Machine-learning estimates, not calculations

ML-estimated r2SCAN+rVV10 gives hexagonal AuSn(10-11) covered by orthorhombic ScSi(010) a work per unit area to separate the interface into two free surfaces of 2.22 J/m². ML-estimated r2SCAN+rVV10 gives Fd-3m ZrW2(111) on Pm-3m ErMg(110) a work per unit area to separate the interface into two free surfaces of 3.54 J/m². ML-estimated r2SCAN+rVV10 predicts that hexagonal Zr(10-11) covered by hexagonal MgB2(10-11) has a work per unit area to separate the interface into two free surfaces of 3.57 J/m². ML-estimated r2SCAN+rVV10 predicts that half-Heusler LiAlSi(100) covered by orthorhombic CrB(010) (remark: this method failed a lab check: work of separation) has a work per unit area to separate the interface into two free surfaces of 4.48 J/m². ML-estimated r2SCAN+rVV10 predicts that SiO2(100) [I-42d] covered by C15 MgCu2(100) (remark: this method failed a lab check: work of separation) has a work per unit area to separate the interface into two free surfaces of 2.2 J/m². ML-estimated r2SCAN+rVV10 gives trigonal Ho2O2Se(0001) covered by orthorhombic Pt3Ge2(100) (remark: this method failed a lab check: work of separation) a work per unit area to separate the interface into two free surfaces of 1.28 J/m². ML-estimated r2SCAN+rVV10 gives Pm-3m NbIr3(100) on Fm-3m CaF2(110) (remark: this method failed a lab check: work of separation) a work per unit area to separate the interface into two free surfaces of 1.08 J/m². ML-estimated r2SCAN+rVV10 predicts that orthorhombic Y4C5(100) covered by Td-WTe2(001) has a work per unit area to separate the interface into two free surfaces of 1.05 J/m². ML-estimated r2SCAN+rVV10 predicts that Fm-3m Co2MnSi(211) on Fd-3m Si(100) (remark: this method failed a lab check: work of separation) has a work per unit area to separate the interface into two free surfaces of 3.59 J/m². ML-estimated r2SCAN+rVV10 predicts that P63/mmc Mg(0001) on P63/m Ba4Ta2O9(0001) (remark: this method failed a lab check: work of separation) has a work per unit area to separate the interface into two free surfaces of 0.27 J/m². ML-estimated r2SCAN+rVV10 predicts that Pnma Ru2Si(010) on Fm-3m ZrB12(110) has a work per unit area to separate the interface into two free surfaces of 4.93 J/m². ML-estimated r2SCAN+rVV10 gives tetragonal ZnF2(101) covered by cubic ZrIr3(111) (remark: this method failed a lab check: work of separation) a work per unit area to separate the interface into two free surfaces of 1.51 J/m². ML-estimated r2SCAN+rVV10 predicts that Pnma PtGe(001) on Pnma PdGe(011) has a work per unit area to separate the interface into two free surfaces of 2.46 J/m². ML-estimated r2SCAN+rVV10 gives orthorhombic Rh2O3(100) covered by C15 YPt2(100) (remark: this method failed a lab check: work of separation) a work per unit area to separate the interface into two free surfaces of 3.18 J/m². ML-estimated r2SCAN+rVV10 gives tetragonal CoPt(001) covered by cubic ScB12(111) a work per unit area to separate the interface into two free surfaces of 6.01 J/m². ML-estimated r2SCAN+rVV10 predicts that orthorhombic Ni3B(010) covered by tetragonal Zr3Te(110) has a work per unit area to separate the interface into two free surfaces of 5.26 J/m². ML-estimated r2SCAN+rVV10 predicts that Pbcn W2C(010) on P6/mmm LaZn5(11-21) has a work per unit area to separate the interface into two free surfaces of 3.62 J/m². ML-estimated r2SCAN+rVV10 gives Ccce AuSn4(110) on F-43m HoNiSb(110) (remark: this method failed a lab check: work of separation) a work per unit area to separate the interface into two free surfaces of 1.5 J/m². ML-estimated r2SCAN+rVV10 predicts that Fd-3m LiGa(111) on Fm-3m ThN(100) has a work per unit area to separate the interface into two free surfaces of 1.46 J/m². ML-estimated r2SCAN+rVV10 gives Fm-3m La(111) on Cmcm ScGe(111) a work per unit area to separate the interface into two free surfaces of 2 J/m². ML-estimated r2SCAN+rVV10 gives tetragonal BaAl2Te4(100) covered by orthorhombic IrSi(101) (remark: this method failed a lab check: work of separation) a work per unit area to separate the interface into two free surfaces of 0.69 J/m². ML-estimated r2SCAN+rVV10 predicts that F-43m HfPdSn(110) on P63mc BeO(11-20) has a work per unit area to separate the interface into two free surfaces of 0.92 J/m². ML-estimated r2SCAN+rVV10 gives orthorhombic Ba3P4(010) covered by tetragonal CsAgO(110) a work per unit area to separate the interface into two free surfaces of 0.82 J/m². ML-estimated r2SCAN+rVV10 predicts that hexagonal ZnS(0001)A covered by α-Ga(100) (remark: this method failed a lab check: work of separation) has a work per unit area to separate the interface into two free surfaces of 0.93 J/m².